# Values estimated by a neural network

Calculations on MgZr2Fe3Pd6 in P1 with ML-DFT-r2SCAN yield a bulk modulus of 150 GPa. Calculations on Sc₇Rh₂S₂ in #12 with ML-r2SCAN+D4 yield a bulk modulus of 87 GPa.